Surrogate-model predictions

- GaN, (Ga<sub>i</sub> + Nb<sub>Ga</sub>) complex: ML-predicted HSE06 hybrid DFT (remark: shallow levels aren't counted) transition level below conduction band (+3/+2) 1.32 eV